At the ML-DFT-r2SCAN level, hexagonal PN<sub>35</sub> (P-6m2) shows a shear modulus of 4.61 GPa.

At the ML-DFT-r2SCAN level, triclinic C<sub>10</sub>H<sub>18</sub>O<sub>3</sub> (P-1) shows a shear modulus of 5.5 GPa.

According to ML-DFT-r2SCAN, CoSiNi2TePt3 (Cm) has a shear modulus of 44.8 GPa.

At the ML-DFT-r2SCAN level, LaZr2N4 (Cmmm) shows a shear modulus of 82 GPa.

At the ML-DFT-r2SCAN level, monoclinic MnPdVSe<sub>4</sub> (Cm) shows a shear modulus of 24.3 GPa.

At the ML-r²SCAN+rVV10 level, monoclinic CdF$_5$InOZn (Pc, #7) shows a shear modulus of 31.4 GPa.

At the ML-DFT-r2SCAN level, tetragonal BaMg<sub>2</sub>Ga (P4/nmm) shows a shear modulus of 18.4 GPa.

According to ML-DFT-r2SCAN, tetragonal BaZn<sub>4</sub>FeGe<sub>4</sub> (P-4m2) has a shear modulus of 33.6 GPa.